Machine-learning estimates, not calculations

Calculations on the Al3Sc(111)/PbF2(111) interface with ML-predicted r2SCAN+rVV10 (remark: this method failed a lab check: a work of adhesion's change between two substrates) yield a work of separation of 1 J/m².
With ML-predicted r2SCAN+rVV10, we obtain for a cubic BaMoO3(100)/orthorhombic La3TaO7(001) stack (remark: this method failed a lab check: work of separation) a work of separation of 1.76 J/m².
Calculations on Cmcm CaAg(010) on I4/mcm Ir3Si(101) with ML-predicted r2SCAN+rVV10 yield a work of separation of 2.8 J/m².
Calculations on a hexagonal Nb3Te4(10-10)/monoclinic SrSiO3(11-1) stack with ML-predicted r2SCAN+rVV10 (remark: this method failed a lab check: work of separation) yield a work of separation of 0.84 J/m².
With ML-predicted r2SCAN+rVV10, we obtain for P-31c Ti6O(0001) on Cmcm TiSi2(010) a work of separation of 5.01 J/m².
Calculations on P63/mmc Nb2AlC(0001) on I-42d CuBSe2(103) with ML-predicted r2SCAN+rVV10 (remark: this method failed a lab check: work of separation) yield a work of separation of 3.04 J/m².
Calculations on a tetragonal Ti2N(210)/hexagonal Ti2AlC(0001) stack with ML-predicted r2SCAN+rVV10 yield a work of separation of 4.4 J/m².
Calculations on I41/a CaWO4(001) on I-42m Zr3GeO8(001) with ML-predicted r2SCAN+rVV10 yield a work of separation of 2.2 J/m².
Calculations on a cubic Na2Se(111)/hexagonal MnTe(0001) stack with ML-predicted r2SCAN+rVV10 yield a work of separation of 0.29 J/m².
With ML-predicted r2SCAN+rVV10, we obtain for Pm-3m NiAl(110) on P-4m2 AlInP2(112) [zincblende (110)] (remark: this method failed a lab check: work of separation) a work of separation of 1.57 J/m².
Calculations on a cubic Ta(110)/cubic YbIn(111) stack with ML-predicted r2SCAN+rVV10 yield a work of separation of 2.67 J/m².
With ML-predicted r2SCAN+rVV10, we obtain for an orthorhombic FeAl6(001)/hexagonal La(0001) stack a work of separation of 2.58 J/m².
Calculations on P6/mmm HfB2(11-20) on P6/mmm NbB2(11-20) with ML-predicted r2SCAN+rVV10 yield a work of separation of 6.97 J/m².
Calculations on a trigonal NiTe2(0001)/orthorhombic TiGe2(010) stack with ML-predicted r2SCAN+rVV10 yield a work of separation of 0.94 J/m².
Calculations on a cubic HoHg(100)/tetragonal NbRu(101) stack with ML-predicted r2SCAN+rVV10 yield a work of separation of 3.28 J/m².
With ML-predicted r2SCAN+rVV10, we obtain for a hexagonal La(0001)/orthorhombic Ca3SiO(110) stack (remark: this method failed a lab check: work of separation) a work of separation of 1.37 J/m².
Calculations on Ibam SiS2(010) on F-43m ZnSe(110) with ML-predicted r2SCAN+rVV10 yield a work of separation of 0.2 J/m².
With ML-predicted r2SCAN+rVV10, we obtain for a cubic MgPd(111)/hexagonal Ru7B3(0001) stack a work of separation of 3.5 J/m².
With ML-predicted r2SCAN+rVV10, we obtain for a cubic TiW(100) [bcc (100)]/cubic YRh2(111) stack a work of separation of 3.95 J/m².
Calculations on a hexagonal Zr(10-10)/cubic Ti2C(100) stack with ML-predicted r2SCAN+rVV10 yield a work of separation of 3.19 J/m².
With ML-predicted r2SCAN+rVV10, we obtain for Cmc21 BaZnF4(010) on R-3m RbSmS2(10-14) a work of separation of 0.62 J/m².
With ML-predicted r2SCAN+rVV10, we obtain for Pbcn W2C(111) on P-3m1 Hf2N2S(01-11) (remark: this method failed a lab check: work of separation) a work of separation of 2.22 J/m².
Calculations on a cubic Rh(100)/cubic LaMg(110) stack with ML-predicted r2SCAN+rVV10 yield a work of separation of 4.31 J/m².
Calculations on a hexagonal Zr(0001)/trigonal BaMg2Bi2(0001) stack with ML-predicted r2SCAN+rVV10 (remark: this method failed a lab check: work of separation) yield a work of separation of 1.66 J/m².